Estimates from a network trained on simulations for real and hypothetical materials.

[ML-HSE06 on a learned potential's paths] TlBi4In7S18 [Pm], Bi migration by the interstitial mechanism, charge: 1, path: the easiest: migration barrier = 1.0 eV
[ML-r2SCAN+U on a learned potential's paths] CaLa4O8 [R-3m], Ca migration by the vacancy mechanism, charge: 2, path: the easiest: migration barrier = 1.6 eV
[ML-r2SCAN on a learned potential's paths] CuIn2 [Fm-3m], Cu migration by the vacancy mechanism, path: the easiest: migration barrier = 1.4 eV
[ML-HSE06 on a learned potential's paths] LiVSi2O6 [C2/c], Li migration by the vacancy mechanism, charge: 1, path: the easiest: migration barrier = 1.6 eV
[ML-HSE06 on a learned potential's paths] ordered CrSe₁.₅S₀.₅ [P3m1], Cr vacancy migration, ion charge: 2, path: the easiest: migration barrier = 1.6 eV
[ML-r2SCAN on a learned potential's paths] monoclinic La₂Ti₂O₇, O vacancy migration, ion charge: 2, path: the easiest: migration barrier = 0.5 eV
[ML-r2SCAN+U on a learned potential's paths] AgMnScF₆ [P321], Ag vacancy migration, ion charge: 1, path: the easiest: migration barrier = 0.4 eV
[ML-HSE06 on a learned potential's paths] PdSc₂O₄ [P1̄], Pdᵢ diffusion, ion charge: 2, path: the easiest: migration barrier = 0.6 eV
[ML-r2SCAN on a learned potential's paths] SrHfZr₂N₄ [R3̄m], N vacancy migration, path: the easiest: migration barrier = 2.8 eV
[ML-r2SCAN on a learned potential's paths] W, W vacancy migration, path: the easiest: migration barrier = 2.1 eV
[ML-r2SCAN on a learned potential's paths] SrCuScS₃ [P1̄], Cu vacancy migration, ion charge: 1, path: the easiest: migration barrier = 1.4 eV
[ML-HSE06 on a learned potential's paths] LaAlO₃ [P6₃cm], La vacancy migration, ion charge: 3, path: the easiest: migration barrier = 2.4 eV
[ML-r2SCAN on a learned potential's paths] In₃O₅ [P1], In vacancy migration, ion charge: 3, path: the easiest: migration barrier = 1.5 eV
[ML-r2SCAN+rVV10 on a learned potential's paths] MgIn₂Te₄ [Pbam], Mg vacancy migration, ion charge: 2, path: the easiest: migration barrier = 0.9 eV
[ML-HSE06 on a learned potential's paths] Na₂MnSe₃ [C2/m], Se vacancy migration, ion charge: -2, path: the easiest: migration barrier = 0.9 eV
[ML-HSE06 on a learned potential's paths] ordered Ga₀.₅In₀.₅P [P4̄m2], Inᵢ diffusion, ion charge: 3, path: the easiest: migration barrier = 0.8 eV